ML estimates (not calculations)

Within ML-r2SCAN with hybrid band edges, a-Ga0.8Si0.2O0.64N0.64 on a single-layer WSe2 substrate (remark: a learned potential made the glass; this method failed a lab check) is found to have an electron barrier of -0.2 eV. Within ML-r2SCAN with hybrid band edges, a-Al0.8Nd0.2O0.91N0.39 on a GaAs substrate (remark: a learned potential made the glass; this method failed a lab check; 4f levels left out) is found to have an electron barrier of 1.8 eV. Within ML-r2SCAN with hybrid band edges, a-B0.7La0.3O1.09N0.27 on a single-layer MoTe2 substrate (remark: a learned potential made the glass; this method failed a lab check) is found to have an electron barrier of 2.6 eV. a-HfSrO3 on a 4H-SiC substrate was studied in ML-r2SCAN with hybrid band edges (remark: a learned potential made the glass; this method failed a lab check), where its electron barrier equals 0.2 eV. Within ML-r2SCAN with hybrid band edges, a-Tm2O3 on an InGaP2 substrate (remark: a learned potential made the glass; this method failed a lab check; 4f levels left out) is found to have an electron barrier of 1.7 eV. a-LuTmO3 on a GaAs substrate was studied in ML-r2SCAN with hybrid band edges (remark: a learned potential made the glass; this method failed a lab check; 4f levels left out), where its electron barrier equals 1.9 eV. amorphous Ti0.9In0.1O1.95 on monolayer MoS2 was studied in ML-r2SCAN with hybrid band edges (remark: a learned potential made the glass; this method failed a lab check), where its electron barrier equals 0.5 eV. Within ML-r2SCAN with hybrid band edges, amorphous Nb0.8B0.2O2.3 on 4H-SiC (remark: a learned potential made the glass; this method failed a lab check) is found to have an electron barrier of -0.1 eV.